# Properties predicted by machine learning for known or invented materials (not first-principles results)

- cubic NaCl(110) covered by cubic ErMg(100), coincidence cell 2: ML-r²SCAN+rVV10 shortest distance across the interface 2.78 Å
- Pt₆Ni₂Zr in Fmmm, no. 69: ML-r2SCAN density 17.1 g/cm³
- HfCuCsS₃ in P2₁/m, no. 11: ML-r²SCAN+rVV10 and r²SCAN hole polaron binding energy 84 meV
- InGd₃Si in I4/mcm, no. 140: ML-r2SCAN vibrational free energy F_vib at T = 298 K -50 meV/atom
- Na2ScGaSe4 in I-4: ML-r²SCAN+rVV10 and r²SCAN highest longitudinal piezoelectric charge constant d 25.3 pC/N
- ZnPdMg₂Ag in P4/mmm, no. 123: ML-r2SCAN bulk resistivity × electron mean free path 9.9 ×10⁻¹⁶ Ω m²
- Ga₃Ni₄Y₂Si in P4̄m2, no. 115: ML-r2SCAN (remark: probably metallic, and in good metals electrons carry most of the heat) minimum lattice thermal conductivity 0.91 W/(m·K)
- cubic BaSnO₃(110) covered by orthorhombic FeSe₂(010): ML-r²SCAN+rVV10 interface dipole barrier 0.29 eV